Compound & Space group & Method & Predicted VBM–CBM gap [eV] \\
\hline
Rb3ZnBO4 & R-3c & ML-DD-r2SCANH with spin-orbit coupling & 6.30 \\
Lu$_{15}$TaW$_7$TiO$_{48}$ & P1 & ML-hybrid DFT (HSE06) & 4.43 \\
C$_8$H$_{16}$P$_2$N$_8$Zn & C2/m & ML-hybrid DFT (HSE06) & 5.48 \\
Mg$_8$Al$_8$AsO$_8$P$_7$ & P1 & ML-hybrid DFT (HSE06) & 2.67 \\